A fitted model's guesses for materials that may not exist (not calculations)

[ML-r2SCAN+rVV10] Tc(0001) [P6₃/mmc] covered by NbRh₃(111) [Pm3̄m], lattice match 3 (remark: this method failed a lab check): work of separation W_sep = 5.6 J/m2
[ML-r2SCAN+rVV10] Co₂MnSn(110) [Fm3̄m] covered by Hf(101̄1) [P6₃/mmc] (remark: this method failed a lab check): work of separation W_sep = 4.2 J/m2
[ML-r2SCAN+rVV10] Fm-3m LiBr(100) on P-6m2 WC(10-10) (remark: this method failed a lab check): work of separation W_sep = 0.4 J/m2
[ML-r2SCAN+rVV10] Ag(100) [Fm3̄m] covered by Ba₂In₂O₅(100) [Ima2], lattice match 4 (remark: this method failed a lab check): work of separation W_sep = 1.6 J/m2
[ML-r2SCAN+rVV10] CdSe(101̄0) [P6₃mc] covered by NaCl(100) [Fm3̄m] (remark: this method failed a lab check): work of separation W_sep = 0.2 J/m2
[ML-r2SCAN+rVV10] RuSe₂(100) [Pa3̄] covered by PdAs₂(100) [Pa3̄] (remark: this method failed a lab check): work of separation W_sep = 1.4 J/m2
[ML-r2SCAN+rVV10] Cd(0001) [P6₃/mmc] covered by Au(100) [Fm3̄m] (remark: this method failed a lab check): work of separation W_sep = 1.9 J/m2
[ML-r2SCAN+rVV10] SnSe₂(0001) [P3̄m1] covered by MgO(100) [Fm3̄m] (remark: this method failed a lab check): work of separation W_sep = 0.4 J/m2
[ML-r2SCAN+rVV10] InNbO₄(010) [P2/c] covered by La₂O₂Se(011̄1) [P3̄m1] (remark: this method failed a lab check): work of separation W_sep = 1.1 J/m2
[ML-r2SCAN+rVV10] Sr₃P₂O₈(0001) [R3̄m] covered by Co₂B(101) [I4/mcm] (remark: this method failed a lab check): work of separation W_sep = 0.9 J/m2
[ML-r2SCAN+rVV10] MnSe(100) [Fm3̄m] covered by BaSnF₆(101̄0) [R3̄] (remark: this method failed a lab check): work of separation W_sep = 0.4 J/m2
[ML-r2SCAN+rVV10] F-43m CdSe(100) on R-3m RbPrSe2(10-14) (remark: this method failed a lab check): work of separation W_sep = 0.7 J/m2